Surrogate-model predictions

Compound; Case; Theory; Remark; Result
cubic BN; manganese interstitial beside manganese replacing a boron atom; ML-HSE06; shallow levels aren't counted; transition level below conduction band (-1/-2) 0.15 eV
β-Si3N4; C atom occupying a Si site paired with Cd in place of one Si atom; ML-estimated HSE06; -; binding energy for all-neutral constituents 1.47 eV